Estimates for ideal, clean interfaces

ML-estimated r2SCAN+rVV10 predicts that I4/mcm Fe2B(211) on R-3 ZnSnF6(11-20) (remark: this method failed a lab check: work of separation) has an interface separation energy of 0.98 J/m^2.
ML-estimated r2SCAN+rVV10 predicts that orthorhombic titanium digermanide (111) on a L12 CuAu3 (100) substrate has an interface separation energy of 2.31 J/m^2.
ML-estimated r2SCAN+rVV10 predicts that L10 NbIr (101) on a tetragonal magnesium hydride (110) substrate (remark: this method failed a lab check: work of separation) has an interface separation energy of 2.33 J/m^2.
ML-estimated r2SCAN+rVV10 predicts that Pm-3m SrHg(100) on Im-3m Nb(100) has an interface separation energy of 2.27 J/m^2.